ML-r²SCAN gives IrPt$_{8}$ (No. 139) a best-axis ρλ of 5.16 ×10⁻¹⁶ Ω m².